Compound	Space group	System	Method	Remark	Result
AgLiO2 (10-1) surface	No. 12	-	ML-r2SCAN+U	-	surface formation energy 0.39 J m-2
CoRhZnZr	No. 216	-	ML-DFT-r2SCAN	-	shear modulus 61 GPa
AgPd2Te	No. 225	-	ML-DFT-r2SCAN	-	ΔEf -0.15 eV atom⁻¹
S5Sb2Te5V2	No. 166	-	ML-r2SCAN+rVV10	-	estimated band-gap energy 0.00 eV
CHf3Mg16N16	No. 160	-	ML-DFT-r2SCAN	-	estimated band-gap energy 1.53 eV
BaO3Rh	No. 221	interstitial O diffusion, path: the easiest	ML-r2SCAN on a learned potential's paths	-	E_mig 0.84 eV
Bi4Cu3Sc3	No. 220	-	ML-r2SCAN+rVV10	without LO-TO splitting	ω_max(Γ) 220 1/cm
ZrBi/InGaAs2(001) metal-semiconductor junction	-	-	ML-DFT-r2SCAN	-	interfacial energy γ -0.04 J m-2
junction between In0.0625Al0.0625Ga0.875Sb and In0.0625Al0.1875Ga0.75Sb on InAs(110)	-	-	ML-HSE06 with spin–orbit coupling	this method failed a lab check	conduction band step from In0.0625Al0.0625Ga0.875Sb to In0.0625Al0.1875Ga0.75Sb 0.11 eV
non-crystalline Se45Sb36As19	-	-	ML-r2SCAN+D3	a learned potential made the glass	estimated energy gap excluding band tails 1.31 eV
orthorhombic perovskite BaTiO3(100) covered by TbAs(100)	-	-	ML-r2SCAN+rVV10 with HSE06 band edges	this method failed a lab check; 4f levels left out	n-type barrier height 0.27 eV
AuK2S4Sb	No. 11	-	ML-r2SCAN+rVV10	without LO-TO splitting	ω_max(Γ) 405 1/cm